Estimated by a model fitted to DFT

Mg on Si's site next to Zn on Si's site in α-quartz SiO2 was studied in estimated HSE06, where its complex binding energy for total charge -3 equals -0.87 eV.
Interstitial Li next to interstitial Zr in monoclinic ZrO2 (space group P21/c) was studied in ML-HSE06, where its binding energy (positive if they attract) (Li_i(+1) + Zr_i(+3) → Li_i–Zr_i(+4)) equals -0.33 eV.
The Ag_In-O_i pair in crystalline InGaZnO4, with Ga and Zn ordered in rows was studied in estimated HSE06 (remark: shallow levels aren't counted), where its +1/0 level below the conduction band minimum equals 2.59 eV.
Interstitial Mn next to interstitial vanadium (V, which isn't a vacancy) in zinc-blende SiGe (space group F-43m) (an ordered alloy) was studied in estimated HSE06 hybrid DFT (remark: shallow levels aren't counted), where its ε(0/+) − Ev equals 0.74 eV.